Machine-learning estimates, not calculations

formula  space group  system  functional  migration barrier [eV]
fluorite-type calcium difluoride  -  diffusion of interstitial S, q = +2  surrogate HSE  1.4
zircon-type ZrSiO₄  -  diffusion of interstitial Ge, q = +2  ML-predicted HSE  0.63
Al2O3  R-3c  Mo migration by the interstitial mechanism, corundum, charge +1  surrogate r²SCAN  2.76
anatase titanium(IV) oxide  -  diffusion of interstitial Pd, q = +3  surrogate r²SCAN  1.21
monoclinic hafnium(IV) oxide  -  diffusion of the As_O-v_O complex, q = +3  ML-predicted r²SCAN  2.65